Learned estimates of DFT results for possibly hypothetical materials:

When a potassium tantalate/Na<sub>0.5</sub>Ag<sub>0.5</sub>SbO<sub>3</sub> heterostructure, (001) orientation, at the in-plane lattice constant of NdGaO<sub>3</sub> is calculated with an ML model of a dielectric-dependent hybrid + SOC (remark: this method failed a lab check), the VBM of KTaO<sub>3</sub> relative to Na<sub>0.5</sub>Ag<sub>0.5</sub>SbO<sub>3</sub> is -0.9 eV. When a-SiO<sub>2</sub>/(W,Sc)O<sub>x</sub>/a-HfO<sub>2</sub> (W:Sc = 75:25 in the interlayer) is calculated with ML-DFT (r2SCAN) (remark: a learned potential made the glass; this method failed a lab check; the HfO2 is largely crystalline), the V<sub>th</sub> shift is -0.16 V. When orthorhombic SrSnAs<sub>2</sub>O<sub>8</sub> (space group Ama2, orthorhombic) is calculated with ML-DFT (r2SCAN), the formation energy is -1.9 eV atom⁻¹. We ran ML-r2SCAN+rVV10 on orthorhombic KCsSb (space group Pnma, orthorhombic) (temperature: 300) and found that its isotopically pure average lattice thermal conductivity at 300 K (r2SCAN, BTE) is 0.4 W m⁻¹ K⁻¹.